At the ML-r2SCAN+rVV10 level, Mg2MnS3 [Cc] shows a bulk modulus B of 62 GPa.
According to ML-r2SCAN meta-GGA, In2O3–SnO2–Al2O3 glass (38.6 mol% In2O3, 57.1 mol% SnO2, 4.3 mol% Al2O3) (remark: a learned potential made the glass) has a low-frequency dielectric constant of 15.3.
According to an ML model of the study of a defect (r2SCAN, against HSE06's band edges), substitutional nitrogen on the tin site in Bi<sub>12</sub>SnO<sub>20</sub> [I23, cubic] (remark: further charges may be stable) has a formation energy of the defect with the Fermi level at mid-gap, under growth conditions that favour it of 1.86 eV.
At the ML-r2SCAN meta-GGA level, a CaMn gate on a-ZrO<sub>2</sub> (remark: a learned potential made the glass) shows a W<sub>sep</sub> (unrelaxed) of 3.14 J/m².
According to ML-r2SCAN meta-GGA, IrNbRh<sub>6</sub> [P4/mmm, tetragonal] has an ω<sub>p</sub> of 5.95 eV.
At the ML-r2SCAN meta-GGA level, Mg<sub>2</sub>Pd<sub>8</sub>Ag [C2/m, monoclinic] shows an estimated band gap E<sub>g</sub> of 0.00 eV.
At the ML-r2SCAN+rVV10 level, In(101) on LiF(001) (rock salt structure) (remark: this method failed a lab check) shows a work of separation (WoS) of 0.26 J/m².
According to ML-HSEsol, Zn<sub>7</sub>Cd<sub>2</sub>Hg<sub>3</sub>Se<sub>8</sub>S<sub>4</sub> [P-1, triclinic] has a static dielectric constant of 11.5.
According to ML-r2SCAN meta-GGA, CaZr(LaO<sub>3</sub>)<sub>2</sub> [R-3, rhombohedral] has an electronic contribution to the dielectric constant from r2SCAN of 4.27.
At the ML-HSE06 hybrid DFT level, a silver vacancy in TlIn<sub>2</sub>AgTe<sub>2</sub>Se<sub>2</sub> [P-42m, tetragonal] (remark: further charges may be stable) shows a charge-state transition level (0/-) referenced to the VBM of 0.02 eV.
According to ML-r2SCAN meta-GGA, Ti<sub>4</sub>Zn<sub>2</sub>O [P6/mmm, hexagonal] has a heat of formation of -0.95 eV atom⁻¹.
According to ML-r2SCAN meta-GGA, the (113) surface of FeCoRh6 [P4/mmm] has a surface energy per unit area of 2.36 J/m².